Estimated by a model fitted to DFT

ML-estimated r²SCAN+rVV10 predicts that a film of Rh(001) on ReB2(11−20) (rhenium diboride structure) (remark: this method has passed no lab check, and failed one on pairs that react) has a work of separation of 5.51 J/m².

ML-estimated r²SCAN+rVV10 predicts that P-3m1 Sc2C(01-11) on Pm-3m LuMg(100) has a work of separation of 1.9 J/m².

ML-estimated r²SCAN+rVV10 predicts that tetragonal WSi2(110) grown on MgCu2-type ZrW2(100) has a work of separation of 4.61 J/m².

ML-estimated r²SCAN+rVV10 predicts that cubic FeCo(110) grown on tetragonal Th2N2Te(101) (remark: this method failed a lab check: work of separation) has a work of separation of 1.41 J/m².

ML-estimated r²SCAN+rVV10 gives orthorhombic PdSi(011) grown on hexagonal Mo2GaC(0001) a work of separation of 3.89 J/m².

ML-estimated r²SCAN+rVV10 gives tetragonal YB4(100) grown on hexagonal LaSeF(10-12) (remark: this method failed a lab check: work of separation) a work of separation of 1.66 J/m².

ML-estimated r²SCAN+rVV10 predicts that tetragonal Ni2B(101) grown on tetragonal Mo2N(100) has a work of separation of 3.8 J/m².

ML-estimated r²SCAN+rVV10 predicts that hexagonal C(0001) grown on trigonal Sb2Te(0001) has a work of separation of 0.3 J/m².

ML-estimated r²SCAN+rVV10 gives P42/n Zr3Si(100) on P-62m TaN(10-11) a work of separation of 4.06 J/m².

ML-estimated r²SCAN+rVV10 gives CuAu-I-type MnPt(101) grown on cubic CoSi2(110) a work of separation of 3.54 J/m².

ML-estimated r²SCAN+rVV10 predicts that Pm-3m BaNbO3(110) on Cmcm KCuO2(010) (remark: this method failed a lab check: work of separation) has a work of separation of 0.53 J/m².

ML-estimated r²SCAN+rVV10 gives a film of Zn(0001) on NaTaO3(120) (orthorhombic perovskite structure) (remark: this method failed a lab check: a work of adhesion's change between two substrates) a work of separation of 0.4 J/m².

ML-estimated r²SCAN+rVV10 predicts that A15 Cr3Si(110) grown on tetragonal BaSrTi2O6(100) [perovskite (110)] (remark: this method failed a lab check: work of separation) has a work of separation of 2.33 J/m².

ML-estimated r²SCAN+rVV10 predicts that bcc Cr(111) grown on monoclinic Ni3Sn4(20-1) has a work of separation of 3.57 J/m².

ML-estimated r²SCAN+rVV10 predicts that orthorhombic OsP2(001) grown on columbite-type MgNb2O6(100) has a work of separation of 1.05 J/m².

ML-estimated r²SCAN+rVV10 predicts that orthorhombic ScSi(111) grown on tetragonal MoSi2(001) has a work of separation of 2.61 J/m².